cubic TiW (110) [bcc (110)]/tetragonal tin(IV) fluoride (001), coincidence cell 2
functional: ML-r²SCAN+rVV10
remark: this method failed a lab check
work of separation: 3.07 J m⁻²

La2Mo3O12 (Pba2)
functional: ML-DFT (r2SCAN)
static dielectric constant κ: 9.4

LaNi3 on a c-BN (110) substrate
functional: ML-DFT (r2SCAN)
specific interface energy γ_i: 2.91 J m⁻²

Lu2Mg3O6 (C2/m, No. 12), Mg-on-Lu antisite defect (Mg(Lu)), at the chemical potential limit most favorable to the defect
functional: ML-r²SCAN with HSE06 band edges
remark: further charges may be stable
defect formation energy at mid-gap: -0.65 eV

Nb (Im-3m, No. 229), dilute Mn impurity
functional: ML-DFT (r2SCAN)
solution energy relative to the elemental solute: 0.19 eV

a-Mg23Si15.9Ta2.9O50N8.1
functional: ML-DFT (r2SCAN)
remark: a learned potential made the glass
ΔE_f: -2.64 eV per atom

SrPdAgSb2 (I-4m2, No. 119)
functional: ML-hybrid DFT (HSE06)
predicted band gap E_g: 0.00 eV

rhombohedral calcium hexafluoroplatinate (01-12) covered by cubic ScPtSb (110)
functional: ML-r²SCAN+rVV10 with HSE06 band edges
valence band offset of ScPtSb with respect to CaPtF6: 3.90 eV